About these data: all values are estimated by a machine-learned model of the named method and are neither calculated nor measured. Some random noise has been added.

At the ML-predicted HSE06 level, the neutral-state binding energy for the first-neighbour pair formed by a single Cd atom replacing W and an adsorbed Mn atom in monolayer WS₂ is 2.7 eV.
The pair binding energy for neutral defects (positive if bound) that ML-predicted HSE06 assigns to interstitial Mo next to interstitial Ta in rhombohedral LaAlO3 (R-3c) is 2.24 eV.
Within the ML-predicted r2SCAN approximation, the work of separation after relaxation for rhenium diboride-structured ReB₂(101̄0) coated with Al(001), with 1.1e15 atoms/cm² of Cl at the boundary (remark: not checked against measurements) takes the value 0.7 J/m2.
The ML-predicted HSE06 prediction for the binding energy of the added interstitial of a vacancy with one Te on neighbouring lattice sites in elemental silicon (Si) after capturing interstitial Ta (remark: all defects neutral) is about 3.5 eV.
Estimated dopant segregation energy (positive if the dopant prefers the semiconductor interior to every interface site) for the NiSi/SiGe(001) interface with B on a host lattice site (remark: an idealized interface) (ML-predicted r2SCAN): about -0.6 eV.
The value we adopt for the ML-predicted HSE06 binding energy Eb (neutral pair from neutral constituents, energy cost of separating the pair) of a Sb dopant on an As site paired with a H interstitial (Sb_As–Hᵢ) in aluminum arsenide is 0.40 eV.
In the ML-predicted r2SCAN description of the GdSi₂/Si(001) heterointerface hosting Cu at an interstitial site (remark: an idealized interface), the dopant segregation energy (best interface site relative to the semiconductor interior, negative if the interface is preferred) is about -1.5 eV.
System: the P-on-Si substitution at an interface site in the HfGe₂/Si(110) stack (remark: an idealized interface); functional: ML-predicted r2SCAN; minimum segregation energy (interface minus semiconductor interior, at the most favourable site): -1.0 eV.
What does ML-predicted HSE06 give for the complex binding energy (neutral pair from neutral constituents, energy released on pairing) of the Sc-H pair (Sc_Ge–Hᵢ) in tetragonal germanium dioxide? about 3.2 eV.
At the ML-predicted HSE06 level, the interstitial binding energy (relative to the existing neutral cluster and a distant neutral interstitial, positive if bound) for an extra Ru atom between lattice sites added to the dopant-decorated vacancy N3V in α-Ge is 1.3 eV.
According to ML-predicted HSE06, the full dissociation energy (cost of separating the cluster into a vacancy and individual dopants, all neutral) for a vacant site bordered by two In and one Sn in substitutional positions in Si equals 4.3 eV.
Density functional theory with ML-predicted r2SCAN puts the separation energy per unit area (after relaxation, impurity kept on the side that minimizes the energy) for the interface between Ta(110) and orthorhombic perovskite-structured YAlO₃(100) containing 9.2 atoms of O per square nanometre (remark: not checked against measurements) at about 1.2 J/m2.
Estimated stepwise interstitial binding energy for a vacant site bordered by three Bi in substitutional positions in Ge after capturing the Mn_i defect (remark: all defects neutral) (ML-predicted HSE06): about 1.1 eV.
The binding energy of the complex (energy cost of separating the pair) for neutral defects for Fe on Si's site next to Nb on Si's site in diamond cubic Si (Fd-3m), according to ML-predicted HSE06, is 2.5 eV.
Applied to a complex of chromium at an interstitial site and a bromine-on-silicon substitution in zinc-blende SiGe (alloy with ordered site occupancy), ML-predicted HSE06 gives the binding energy (positive if they attract) (between neutral defects) as 1.9 eV.
The complex binding energy (positive = bound) for neutral pair from neutral constituents that ML-predicted HSE06 assigns to interstitial Cu next to interstitial Fe in zinc-blende SiGe (F-43m, an ordered alloy) is 0.7 eV.
Within ML-predicted HSE06, the pair binding energy for neutral defects (energy released on pairing) for a complex of an As-site vacancy and vanadium at the B position in cubic BAs (F-43m, cubic) comes to about 4.1 eV.
In ML-predicted r²SCAN+rVV10, the work of separation (relaxed, with the impurity staying on whichever surface gives the lower energy) associated with Ag(001) on Al-terminated 211 MAX-structured Ti₂AlC(0001) with Cl at a coverage of 1.09 ML trapped beneath the film (remark: this method has passed no lab check, and failed one on pairs that react) is about 0.5 J/m2.
